Estimates, from a fitted model

Columns: ML-estimated formation energy [eV/at.]; ML-estimated Debye temperature θ_D [kelvin]; ML-estimated highest optical mode frequency [cm^-1]; ML-estimated thermal conductivity λ [W/(m K)]
Ca0.3Gd0.3F2.7, -2.8, 250, 671, 1.62
AlSi3, 0.02, 520, 476, 32.4
Cr0.8Pb0.2Cl3, -1.3, 200, 394, 1.04
AgO3, 0.13, 250, 922, 5.4
As3Bi3H10Sr5, -0.52, 220, 1849, 1.97
Al3Ga5, -0.05, 310, 283, 77
BaBe13, 0.00, 830, 848, 35.9
Sc2SeO2, -3.3, 480, 518, 7.0
Gd2Te4Se11, -0.60, 170, 228, 1.00
RhTi2, -0.55, 360, 301, 22.2
CdPrRh4, -0.39, 260, 250, 16.4
As3Rb9Se10Zn, -1.0, 150, 276, 0.58
K2LaO10Ta2V, -3.0, 370, 950, 1.62
CdFeTb, -0.19, 230, 209, 8.5
Re25Ti21, -0.41, 350, 281, 57
CdMo2Si, -0.13, 370, 414, 22.4